# Values estimated by a neural network for materials that may not exist

Calculations on orthorhombic BiNb3BaK2O12 [Pmc2_1] with ML-r2SCAN yield an electronic dielectric constant of 5.16.
Calculations on monoclinic TiPaO4Cl [C2/m] with ML-r2SCAN0 (remark: without LO-TO splitting) yield a highest phonon wavenumber at q = 0 (without LO–TO splitting) of 883 cm^-1.
Calculations on monoclinic C10H15Br2Cl3O [P2_1] with ML-HSE06 yield a predicted VBM–CBM gap of 5.26 eV.
With ML-r2SCAN+rVV10 with HSE06 band edges, we obtain for the Rh(111)/1L-WSSe (Se side down) junction (remark: this method failed a lab check) a barrier height Φ_Bn of 1.14 eV.
With ML-r2SCAN on a learned potential's paths, we obtain for vacancy-mediated Re self-diffusion in hexagonal Re3Co [P6_3mc] (path: the easiest) a migration energy of 1.93 eV.
With ML-HSE06, we obtain for triclinic In4PdLi2Na4 [P1] a predicted VBM–CBM gap of 0.00 eV.
Calculations on triclinic EuSi2O2N2 [P1] with ML-r2SCAN0 yield an electronic dielectric constant of 3.47.
With ML-r2SCAN, we obtain for hexagonal Ru19Sm5P12 [P-62m] (remark: 4f levels left out) a predicted VBM–CBM gap of 0.00 eV.